Estimates, from a fitted model

# ML-estimated band gap [electron-volts]; ML-estimated thermal conductivity [W/(m K)]
Al0.71Y0.29N, 4.14, 6.5
CsNa5Te3, 2.53, 1.2
BaAg2Ge0.23Sn0.77Se4, 1.42, 0.43
MnGa2GeSe6, 2.33, 1.6
SrMgGeS4, 3.30, 1.4
K3NaCr12Sb4Te26, 0.28, 1.1
La3Lu0.95B0.05Se6, 1.40, 0.9
Ca3TiSn2N6, 2.20, 3.9